# Machine-learning estimates for materials that may not exist (not calculations)

| Formula | Symmetry | Case | Functional | Remark | Result |
|---|---|---|---|---|---|
| Al8 In12 O35 Rb10 | P-3m1 | oxygen-site vacancy (VO) | ML-r2SCAN with HSE06 band edges | further charges may be stable | (0/+1) donor level above the valence band 2.5 eV |
| Os(0001) on SrMoO3(110) (cubic perovskite structure) | - | - | ML-r2SCAN+rVV10 | this method failed a lab check | work of interfacial separation per unit area 2.4 J m⁻² |
| Hf | P63/mmc | dilute Sc dopant | ML-DFT-r2SCAN | - | heat of solution ΔH_sol from the pure element 0.0 eV |
| Ho1 Ni8 O26 P6 Rb3 | Pc | - | ML-r2SCAN+U | - | CBM effective mass 27 mₑ |
| Be2 K2 O5 Rb4 | C2/m | - | ML-DFT-r2SCAN | - | K0 35 GPa |
| YTiZn2 | Fm-3m | - | ML-DFT-r2SCAN | - | unscreened plasma frequency 2.9 eV |
| Al0.375Ga0.625As0.6875P0.3125/AlGaP (Al fraction 0.9375) heterojunction grown on GaAs(001) | - | - | ML-HSE06 + spin-orbit coupling | this method failed a lab check | conduction-band edge of Al0.9375Ga0.0625P above that of Al0.375Ga0.625As0.6875P0.3125 -0.6 eV |
| Sb2AsH11C19 | P-1 | - | ML-r2SCAN+rVV10 | - | hole effective mass mh* 2.3 mₑ |
| trigonal SrZn2As2(0001)/hexagonal indium nitride (0001)A interface | - | - | ML-r2SCAN+rVV10 | this method failed a lab check | interface separation energy 1.8 J m⁻² |
| As1 Ir2 La6 Se3(100) | C2/m | - | an ML model of the study of adsorption in HSE06 (starting from r2SCAN's structures) | - | E_ads(H) from HSE06 -0.9 eV |
| NbF2Cl2 | Immm | (011) surface | ML-r2SCAN+rVV10 | - | specific surface energy 0.2 J m⁻² |
| Fe2 Ni2 Te1 Ti3 | P6/mmm | - | ML-DFT-r2SCAN | - | heat of formation -0.3 eV/atom |
| As1 F6 K1 | R-3m | tin atom occupying an arsenic lattice site (SnAs), at the chemical potential limit most favorable to the defect | ML-r2SCAN with HSE06 band edges | further charges may be stable | formation energy with the Fermi level at midgap 0.3 eV |
| In67Se19Sn14 glass | - | - | ML-r2SCAN+rVV10 | a learned potential made the glass | Young modulus 38 GPa |
| film of orthorhombic BaAg2(011) on orthorhombic thallium fluoride (100) | - | - | ML-r2SCAN+rVV10 with HSE06 band edges | this method failed a lab check | ΦBn 0.1 eV |
| O6 Ru2 S1 | P2/c | - | ML-DFT-r2SCAN | - | hole effective mass mh* 2.6 mₑ |